# Values estimated by a neural network

With ML-r²SCAN, we obtain for La6Cu2C (space group P21/c) a fractional change in magnetic moment per fractional change in volume of 3.14. Calculations on a neutral missing Nb atom in W₂NbGa₂ (space group Cm) (μ_Nb at the Nb-rich limit) with ML-r²SCAN yield a ΔE_f without atomic relaxation of 2.68 eV. With ML-r²SCAN+rVV10, we obtain for Cs15Sb5Te8Se12 (space group Cm) a frequency of the highest phonon mode of 235 1/cm. With ML-r²SCAN, we obtain for Ti₃Cr₂Fe₅Ni₃₀ (space group Cm) a fractional change in magnetic moment per fractional change in volume of 0.80. With ML-r²SCAN+rVV10, we obtain for KCe₂Zr₂TlTe₂ (space group C2) a ρ_0λ along the best axis of 37.3 ×10⁻¹⁶ Ω m². Calculations on La3Cs2Te (space group P21) with ML-r²SCAN+rVV10 yield a Young's modulus of 19.1 GPa. Calculations on Y₃PbC (space group Pm-3m) with ML-r²SCAN yield a bulk-to-shear modulus ratio of 1.29. Calculations on Ba₉Co₂Mn₅O₂₁ (space group C2/c) with ML-r²SCAN+U yield a fractional change in magnetic moment per fractional change in volume of 0.25. Calculations on spinel magnesium cobaltite with ML-r²SCAN yield a ΔE to next CB (same spin) of 0.02 eV. With ML-r²SCAN, we obtain for a neutral missing Mn atom in Mn₁₆Ni₂MoW (space group R3m) (μ_Mn at the Mn-rich limit) a total magnetic moment change ΔM of 3.11 μB. Calculations on YFe₂Pt₂ (space group I4/mmm) with ML-r²SCAN yield a current spin polarisation P of 38 %. Calculations on Rh₂AuAl₈ (space group C2/m) with ML-r²SCAN yield a width of the photon-energy range with hyperbolic dispersion of 0.000 eV. Calculations on BaLiBiS₃ (space group P2₁/m) with ML-r²SCAN+rVV10 shifted to the HSE06 gap yield a Δn at 589 nm of 0.163. With ML-r²SCAN+U, we obtain for K2MoO4 (space group P4122) a phonon free energy at 50 K of 56.7 meV per atom. Calculations on MgTiRu2 (space group Fmm2) with ML-r²SCAN yield a largest local spin moment inside an integration sphere of 0.48 μB. Calculations on Bi₂Te₂Se (space group P2₁/m) with ML-r²SCAN+rVV10 yield an equivalent Debye temperature for the first phonon frequency moment of 158 K.